Machine-learning estimates for possibly hypothetical materials (not simulated directly):

film of rhombohedral ZnTiO3 (0001) on tetragonal CuInSe2 (101) by ML-r2SCAN+rVV10 with HSE06 band edges -> conduction offset (film less substrate) 1.89 eV